Provenance: each value below was estimated by a machine-learned model emulating the named method, and none was calculated or measured. Some random noise has been added.

The short answer is that the ML-r2SCAN interfacial work of separation for the Tl(0001)/CrB-type NbB(111) stack with S at 0.62 monolayer coverage between the layers (remark: not checked against measurements) is about 0.61 J/m².
Method: ML-r2SCAN; property: relaxed adhesion energy (work per area to split the interface, minimized over which surface keeps the impurity); structure: the interface between Pd(001) and Sr-ended orthorhombic perovskite-type SrSnO3(010) containing 0.22 ML of O (remark: not checked against measurements); value: about 0.7 J/m².
As for an overlayer of CuZn(110) on Zr-ended 211 MAX-type Zr2SnC(0001) with 0.62 ML of C at the buried interface (remark: this method has passed no lab check, and failed one on pairs that react), the relaxed separation work with ML-r2SCAN+rVV10 comes out at 2.7 J/m².
Based on ML-r2SCAN, the work of separation after relaxation for Ta(110) deposited over 9.8 atoms of N per square nanometre on Ti-ended Ti5Si3(0001) (Mn5Si3 structure) (remark: not checked against measurements) is estimated at 3.1 J/m2.
Turning to the Ba(110)/rock salt-type TiC(110) interface after the addition of a sheet density of 5.7e14 F atoms per cm² (remark: not checked against measurements), the ML-r2SCAN relaxed separation energy per unit area amounts to 1.97 J/m².
For Pt(111) deposited over Mg impurities at 9.8e14 cm⁻² on Al2O3(11-20) (corundum structure) (remark: not checked against measurements), ML-r2SCAN gives the relaxed film-substrate work of separation as 0.8 J/m².
ML-r2SCAN+rVV10 puts the relaxed adhesion energy (work per area to split the interface, minimized over which surface keeps the impurity) for the W(110)/ScB2(10-11) (aluminium diboride structure) junction incorporating 1/2 ML of Cr (remark: this method has passed no lab check, and failed one on pairs that react) at about 4.19 J/m2.
For the Pb(001)/TaSi2(10-11) (C40 structure) junction incorporating a sheet density of 1.3e15 B atoms per cm² (remark: this method has passed no lab check, and failed one on pairs that react), ML-r2SCAN+rVV10 gives the separation energy per unit area (after relaxation, impurity kept on the side that minimizes the energy) as 0.7 J/m2.
For the Cu(001)/ZrO2(-111) (baddeleyite structure) stack with an amount of B equivalent to 0.71 ML between the layers (remark: this method failed a lab check: a work of adhesion's change between two substrates), the separation energy per unit area (after relaxation, impurity kept on the side that minimizes the energy) at the ML-r2SCAN+rVV10 level of theory is about 1.61 J/m2.
For the Au(111)-on-C40-type VSi2(0001) interface carrying 1.1e15 F atoms per square centimetre (remark: not checked against measurements), the ML-r2SCAN work of separation after relaxation is about 0.1 J/m2.
Checked the ML-r2SCAN+rVV10 relaxed work of adhesion for V-ended VB2(0001) (aluminium diboride structure) coated with Ir(111), with Zr impurities at 1.3e15 cm⁻² at the boundary (remark: this method has passed no lab check, and failed one on pairs that react) and got 4.7 J/m².
Within ML-r2SCAN, the relaxed work of separation for In(101)/VSi-ended A15-type V3Si(001) with B at a dose of 1.1e15 cm^-2 between film and substrate (remark: not checked against measurements) comes to about 1.1 J/m2.
Density functional theory with ML-r2SCAN puts the relaxed work of separation for the Ir(111)-on-V-ended aluminium diboride-type VB2(0001) interface carrying 1.3e15 atoms/cm² of Zr (remark: not checked against measurements) at 4.36 J/m2.
For the Ag(001)-on-ZrO2(001) (tetragonal zirconia structure) interface carrying Ti at a dose of 6.2e14 cm^-2 (remark: this method failed a lab check: a work of adhesion's change between two substrates), the ML-r2SCAN+rVV10 relaxed interfacial work of separation is 2.0 J/m2.
Modelling the Ag(111)/LaOBr(001) (matlockite structure) interface after the addition of Mg at 1/4 monolayer coverage (remark: this method failed a lab check: a work of adhesion's change between two substrates) with ML-r2SCAN+rVV10, one finds that the film-substrate work of separation (including relaxation, with the impurity remaining on the surface where it is more stable) is about 0.6 J/m².
